Machine-learning estimates, not calculations

Zr₅Te₄(110) [I4/m] on MoO₃(100) [Pnma] by ML-r2SCAN+rVV10 (remark: this method failed a lab check: work of separation) → work of separation 1.24 J/m²
LiZn(110) [Fd-3m] on HfB₁₂(110) [Fm-3m] by ML-r2SCAN+rVV10 → work of separation 3.27 J/m²
Ra(110) [Im-3m] on Tm(10-11) [P6₃/mmc] by ML-r2SCAN+rVV10 → work of separation 1.2 J/m²
FeCo(110) [Pm-3m] on La₁₀Si₈O₃(10-10) [P6/mmm] by ML-r2SCAN+rVV10 → work of separation 2.95 J/m²
Pt₃Ge(101) [I4/mcm] on BaSb₂O₆(11-20) [P-31m] by ML-r2SCAN+rVV10 (remark: this method failed a lab check: work of separation) → work of separation 1.38 J/m²
Li(100) [Im-3m] on GeS(100) [Pnma] by ML-r2SCAN+rVV10 (remark: this method failed a lab check: work of separation) → work of separation 1.05 J/m²
Cs₂GeF₆(111) [Fm-3m] on BP(111)B [F-43m] by ML-r2SCAN+rVV10 → work of separation 0.22 J/m²
Rb₂S₃(110) [Cmc2₁] on Cu₂MgSiS₄(010) [Pmn2₁] by ML-r2SCAN+rVV10 → work of separation 0.45 J/m²
Fd-3m PrPt2(100) on P-3m1 SiTe2(01-11) by ML-r2SCAN+rVV10 → work of separation 2.23 J/m²
YNi₂(100) [Fd-3m] on InSe(0001) [R3m] by ML-r2SCAN+rVV10 (remark: this method failed a lab check: work of separation) → work of separation 1.91 J/m²
NbB₂(0001) [P6/mmm] on TmTl(110) [Pm-3m] by ML-r2SCAN+rVV10 → work of separation 3.36 J/m²
Cu₂ZnSnSe₄(001) [I-4] on LaOCl(001) [P4/nmm] by ML-r2SCAN+rVV10 → work of separation 0.54 J/m²
RuO₂(110) [P4₂/mnm] on Ru(10-11) [P6₃/mmc] by ML-r2SCAN+rVV10 → work of separation 3.01 J/m²
CaMg₂Bi₂(0001) [P-3m1] on BaSiF₆(11-20) [R-3m] by ML-r2SCAN+rVV10 → work of separation 0.51 J/m²
Sc₂Se₃(001) [Fddd] on Ga₂Se₃(010) [Cc] by ML-r2SCAN+rVV10 → work of separation 1.02 J/m²
P-3m1 SrZn2P2(10-11) on R-3m RbTmS2(10-11) by ML-r2SCAN+rVV10 → work of separation 0.62 J/m²
LaGa₂(10-12) [P6/mmm] on CoSi(100) [P2₁3] by ML-r2SCAN+rVV10 → work of separation 2.66 J/m²
NbSb₂(10-1) [C2/m] on GdVO₄(100) [I4₁/amd] by ML-r2SCAN+rVV10 (remark: this method failed a lab check: work of separation) → work of separation 0.36 J/m²
Cd(0001) on a B-terminated VB₂(0001) substrate by ML-r2SCAN+rVV10 (remark: this method has passed no lab check, and failed one on pairs that react) → work of separation 1.59 J/m²
I4/mmm ZrAl3(001) on Immm Ti3B4(001) by ML-r2SCAN+rVV10 → work of separation 2.74 J/m²
LaPb₃(100) [Pm-3m] on W(110) [Im-3m] by ML-r2SCAN+rVV10 → work of separation 2.59 J/m²
NaCl(110) [Fm-3m] on RbLaSe₂(10-14) [R-3m] by ML-r2SCAN+rVV10 → work of separation 0.34 J/m²
Pd₄Se(100) [P-42₁c] on BaSrTi₂O₆(100) [I4mm] [perovskite (110)] by ML-r2SCAN+rVV10 (remark: this method failed a lab check: work of separation) → work of separation 1.3 J/m²
FeNi₃(100) [Pm-3m] on HfZrO₄(001) [P-1] [baddeleyite (001)] by ML-r2SCAN+rVV10 (remark: this method failed a lab check: work of separation) → work of separation 2.41 J/m²
TiAl₃(001) [I4/mmm] on K₂Se₃(010) [Cmc2₁] by ML-r2SCAN+rVV10 (remark: this method failed a lab check: work of separation) → work of separation 2.31 J/m²
Pt₂Te₃(0001) [R-3m] on LaOS(111) [Cmce] by ML-r2SCAN+rVV10 (remark: this method failed a lab check: work of separation) → work of separation 0.47 J/m²
P63/m Nb3S4(10-10) on Pm-3m MgAu(110) by ML-r2SCAN+rVV10 → work of separation 1.69 J/m²
CoSn₂(101) [I4/mcm] on YAlO₃(100) [Pnma] by ML-r2SCAN+rVV10 (remark: this method failed a lab check: work of separation) → work of separation 0.77 J/m²
LaSb₅O₁₂(10-14) [R-3m] on ZrO₂(110) [Pca2₁] by ML-r2SCAN+rVV10 → work of separation 1.38 J/m²
P-421m BaTe3(100) on P-3m1 La2O3(0001) by ML-r2SCAN+rVV10 → work of separation 0.4 J/m²
Ti₃SiC₂(10-12) [P6₃/mmc] on NbRu(101) [P4/mmm] by ML-r2SCAN+rVV10 → work of separation 4.18 J/m²
CdF₂(111) [Fm-3m] on Ag₂SiS₃(10-1) [P2₁/c] by ML-r2SCAN+rVV10 → work of separation 0.55 J/m²